Machine-learning estimates, not calculations

{"compound": "cubic yttria (Y2O3)", "space_group": "Ia-3", "system": "interstitial B diffusion, bixbyite, q = -1", "method": "ML-HSE06", "migration barrier [eV]": 1.86}
{"compound": "cubic boron nitride (BN)", "space_group": "F-43m", "system": "interstitial Cr diffusion, zinc-blende, q = +2", "method": "surrogate r2SCAN", "migration barrier [eV]": 2.44}
{"compound": "monoclinic gallium(III) oxide (Ga2O3)", "space_group": "C2/m", "system": "interstitial C diffusion, β-phase, q = -2", "method": "ML-estimated r2SCAN", "migration barrier [eV]": 1.52}
{"compound": "cubic ordered Si0.5Ge0.5", "space_group": "F-43m", "system": "interstitial vanadium diffusion, ordered zinc-blende, q = 0", "method": "ML-predicted r2SCAN", "migration barrier [eV]": 1.36}
{"compound": "cubic zinc telluride (ZnTe)", "space_group": "F-43m", "system": "vacancy-assisted diffusion of substitutional Si on Zn sites, zinc-blende, q = -2", "method": "estimated r2SCAN", "migration barrier [eV]": 1.55}
{"compound": "tetragonal zirconium dioxide (ZrO2)", "space_group": "P42/nmc", "system": "interstitial As diffusion, tetragonal, q = +3", "method": "ML-estimated HSE06", "migration barrier [eV]": 2.09}
{"compound": "hexagonal silicon carbide (SiC)", "space_group": "P63mc", "system": "vacancy-assisted diffusion of substitutional Zn on Si sites, 4H, q = +2", "method": "ML-predicted r2SCAN", "migration barrier [eV]": 4.13}
{"compound": "cubic silicon (Si)", "space_group": "Fd-3m", "system": "interstitial As diffusion, diamond-cubic, q = 0", "method": "surrogate r2SCAN", "migration barrier [eV]": 0.23}
{"compound": "cubic calcium fluoride (CaF2)", "space_group": "Fm-3m", "system": "interstitial Sc diffusion, fluorite-type, q = +3", "method": "estimated r2SCAN", "migration barrier [eV]": 2.56}
{"compound": "GaP", "space_group": "F-43m", "system": "N migration by the interstitial mechanism, zinc-blende, charge +2", "method": "ML-estimated r2SCAN", "migration barrier [eV]": 1.51}
{"compound": "monoclinic hafnia (HfO2)", "space_group": "P21/c", "system": "interstitial Ru diffusion, monoclinic, q = 0", "method": "ML-predicted r2SCAN", "migration barrier [eV]": 2.62}
{"compound": "GaSb", "space_group": "F-43m", "system": "Ta migration by the interstitial mechanism, zinc-blende, charge +1", "method": "estimated r2SCAN", "migration barrier [eV]": 1.37}
{"compound": "Ge", "space_group": "Fd-3m", "system": "C migration by the interstitial mechanism, diamond-cubic, charge -2", "method": "estimated r2SCAN", "migration barrier [eV]": 0.62}
{"compound": "cubic titanium mononitride (TiN)", "space_group": "Fm-3m", "system": "vacancy-assisted diffusion of substitutional O on Ti sites, rock-salt", "method": "estimated r2SCAN", "migration barrier [eV]": 3.75}
{"compound": "rhombohedral lithium tantalate (LiTaO3)", "space_group": "R3c", "system": "interstitial Ga diffusion, rhombohedral, q = +1", "method": "ML-r2SCAN", "migration barrier [eV]": 1.05}
{"compound": "hexagonal gallium(III) nitride (GaN)", "space_group": "P63mc", "system": "interstitial H diffusion, wurtzite, q = -1", "method": "ML-predicted r2SCAN", "migration barrier [eV]": 1.68}
{"compound": "tetragonal titania (TiO2)", "space_group": "I41/amd", "system": "interstitial Fe diffusion, anatase, q = 0", "method": "estimated r2SCAN", "migration barrier [eV]": 0.79}
{"compound": "cubic nickel disilicide (NiSi2)", "space_group": "Fm-3m", "system": "vacancy-assisted diffusion of substitutional H on Ni sites, fluorite-type", "method": "ML-predicted r2SCAN", "migration barrier [eV]": 2.02}
{"compound": "monoclinic aluminum oxide (Al2O3)", "space_group": "C2/m", "system": "interstitial W diffusion, θ-phase, q = +6", "method": "ML-estimated r2SCAN", "migration barrier [eV]": 2.6}
{"compound": "cubic magnesia (MgO)", "space_group": "Fm-3m", "system": "interstitial Co diffusion, rock-salt, q = +3", "method": "ML-predicted HSE06", "migration barrier [eV]": 1.24}
{"compound": "cubic tungsten (W)", "space_group": "Im-3m", "system": "vacancy-assisted diffusion of substitutional Ge on W sites, bcc", "method": "surrogate r2SCAN", "migration barrier [eV]": 2.2}
{"compound": "BAs", "space_group": "F-43m", "system": "Ba migration by the vacancy mechanism, zinc-blende, on B's site, paired with a vacancy of B, charge +2", "method": "ML-r2SCAN", "migration barrier [eV]": 3.88}
{"compound": "hexagonal aluminum nitride (AlN)", "space_group": "P63mc", "system": "interstitial Fe diffusion, wurtzite, q = +1", "method": "surrogate HSE06", "migration barrier [eV]": 1.3}
{"compound": "cubic indium(III) oxide (In2O3)", "space_group": "Ia-3", "system": "vacancy-assisted diffusion of substitutional Ba on In sites, bixbyite, q = -4", "method": "estimated r2SCAN", "migration barrier [eV]": 2.44}
{"compound": "tetragonal stannic oxide (SnO2)", "space_group": "P42/mnm", "system": "interstitial Ta diffusion, rutile, q = +4", "method": "ML-r2SCAN", "migration barrier [eV]": 1.16}
{"compound": "cubic aluminum arsenide (AlAs)", "space_group": "F-43m", "system": "interstitial Ni diffusion, zinc-blende, q = +2", "method": "ML-r2SCAN", "migration barrier [eV]": 0.73}
{"compound": "cubic yttrium aluminum garnet (Y3Al5O12)", "space_group": "Ia-3d", "system": "interstitial C diffusion, garnet, q = -2", "method": "surrogate r2SCAN", "migration barrier [eV]": 1.35}
{"compound": "tetragonal germania (GeO2)", "space_group": "P42/mnm", "system": "interstitial vanadium diffusion, rutile, q = 0", "method": "surrogate r2SCAN", "migration barrier [eV]": 0.96}
{"compound": "monoclinic IGZO (InGaZnO4)", "space_group": "P2/m", "system": "interstitial P diffusion, ordered crystalline, q = +1", "method": "surrogate r2SCAN", "migration barrier [eV]": 1.15}
{"compound": "HfSiO4", "space_group": "I41/amd", "system": "Zn migration by the interstitial mechanism, zircon-type, charge +1", "method": "estimated HSE06", "migration barrier [eV]": 0.22}
{"compound": "cubic carbon (C)", "space_group": "Fd-3m", "system": "vacancy-assisted diffusion of substitutional F on C sites, diamond-cubic, q = +1", "method": "surrogate r2SCAN", "migration barrier [eV]": 6.1}
{"compound": "GaAs", "space_group": "F-43m", "system": "Ta migration by the interstitial mechanism, zinc-blende, charge +2", "method": "ML-predicted r2SCAN", "migration barrier [eV]": 1.89}